GaMg2AgS4 (I-42m), substitutional nitrogen on the sulfur site | ML-DD-RSH-CAM (remark: further charges may be stable) | E(0/−1) - E_VBM: 1.57 eV
Pd(001) on SiC(110) (zinc blende structure) | ML-r2SCAN+rVV10 with HSE06 band edges | n-SBH: 0.94 eV
Ba4La4NdAl2BiO16 (P21) | ML-r2SCAN+rVV10 | K_0: 105 GPa
RbPrSe2O8 (P-1) | ML-HSE06 | electronic dielectric constant: 2.73